Estimates for ideal, clean interfaces

cubic YIr2 (100)/cubic GaP (100) junction by ML-predicted r²SCAN+rVV10 (remark: this method failed a lab check: work of separation) => work of separation 4 J/m²